| formula | space group | system | theory | remark | result |
|---|---|---|---|---|---|
| CsK2Bi | Fm-3m | (311) surface | ML-RPBE | - | adsorption energy of atomic nitrogen at the GGA-RPBE level 1.7 eV |
| Ba3 Cs1 O8 Ta1 Zn2 | R-3, No. 148 | - | ML-r²SCAN | - | clamped-ion permittivity ε_∞ computed with the r2SCAN functional 3.8 |
| ordered YTa0.5Nb0.5O4 | C2/c, No. 15 | O vacancy (Vac_O) diffusion, ion charge: -2, path: the easiest | ML-HSE06 on a learned potential's paths | - | diffusion barrier 0.7 eV |
| Sb2Te3(0001) [R-3m]/Na2Se(111) [Fm-3m] interface, coincidence cell 2 | - | - | ML-r2SCAN+rVV10 with HSE06 band edges | - | valence band offset of Sb2Te3 with respect to Na2Se 0.2 eV |
| As2 Ca1 Ru2 | Cmmm, No. 65 | - | ML-r²SCAN | without LO-TO splitting | highest Γ-point phonon frequency 285 cm⁻¹ |
| fcc Au | - | dilute Ag solute | ML-r²SCAN | - | solution energy referenced to the solute's elemental chemical potential -0.2 eV |
| Ta(110) deposited on W2C(111) | - | - | ML-r2SCAN+rVV10 | this method failed a lab check | interfacial work of separation 4.6 J/m² |
| In0.875Al0.125As/AlP0.3125Sb0.6875 on GaAs(001) | - | - | ML-HSE06 + SOC | this method failed a lab check | conduction band offset of AlP0.3125Sb0.6875 with respect to In0.875Al0.125As 0.4 eV |
| non-crystalline phosphorus silicon oxynitride (P0.63Si0.37O1.891N0.283) | - | - | ML-r2SCAN+rVV10 | a learned potential made the glass | elastic modulus 68 GPa |
| Ca3 Mn2 O12 Pb1 Ta2 | R-3, No. 148 | neutral O vacancy defect, O-rich chemical potentials | ML-r²SCAN | - | ΔE_f 4.7 eV |
| MoCu4 | I4/m | - | ML-r²SCAN | - | resistivity ρ at 300 K 16 μΩ·cm |
| β-Al1.25In0.25Ga0.5O3–β-Ga1.75Al0.25O3 heterointerface, pseudomorphic on β-AlIn0.25Ga0.75O3(001) | - | - | an ML model of a dielectric-dependent hybrid + SOC | this method failed a lab check | valence band offset of β-Al1.25In0.25Ga0.5O3 with respect to β-Al0.25Ga1.75O3 -0.2 eV |
| Ag1 Ba1 O4 P1 | P2_1/c, No. 14 | antisite Ba on the Ag sublattice | ML-r2SCAN with HSE06 band edges | further charges may be stable | (0/−1) acceptor level above the valence band 3.7 eV |
| As3 Cu4 La1 | P4/mmm, No. 123 | - | ML-r²SCAN | - | ΔE_f -0.5 eV/atom |
| Ca1 Ir1 O6 Y1 | P-31c, No. 163 | (2-1-14) surface plane | ML-r²SCAN | - | vacuum work function 5.9 eV |
| SrMgAg2Ge | Imm2 | - | ML-r²SCAN | - | plasma frequency 4.3 eV |